Q: What does ML-DFT (r2SCAN) give for MgHf3 (I4/mmm)?
A: The estimated band gap Eg is 0.00 eV.